Estimates only: a machine-learned model predicted what each named method would give, and no value below is a calculation or measurement. Some random noise has been added.

Applied to one Te atom in place of a host O atom with interstitial Al as its nearest neighbour in litharge-type SnO, estimated HSE06 gives the neutral complex binding energy as about -1.0 eV.
Estimated HSE06 puts the pairing energy (isolated neutral defects minus neutral pair, positive if bound) for C at a site normally held by Zn as a nearest neighbour of As on the S sublattice in ZnS (F-43m) at 4.0 eV.
Note that the estimated HSE06 neutral complex binding energy for a defect pair in silicon with an extra Mn atom between lattice sites next to W occupying one Si site is 2.10 eV.
For the work of separation (relaxed, with the impurity staying on whichever surface gives the lower energy) of Hf(0001)/Fe2P-type Pd2Si(11-21) with O impurities at 8.5e14 cm⁻² between film and substrate (remark: not checked against measurements), estimated r2SCAN yields 1.7 J/m².
